- Al2AuPd2 (P4/mbm): ML-r2SCAN meta-GGA heat of formation -0.6 eV per atom